crystal	symmetry	method	remark	result
Ca3MgO4	R-3m	ML-r²SCAN	-	r2SCAN high-frequency relative permittivity 3.46
Li2Cu3PuO6	Immm	ML-r²SCAN	-	m<sub>e</sub>* 3.8 m_e
glassy As<sub>15</sub>Sb<sub>14</sub>Te<sub>60</sub>Se<sub>11</sub>	-	ML-r2SCAN+rVV10	a learned potential made the glass	density (d) 5.57 g/cm3
niobium(110)/MoSSe monolayer (Se side down) contact	-	ML-r2SCAN+rVV10	-	ideal work of separation (unrelaxed) 1.68 J m⁻²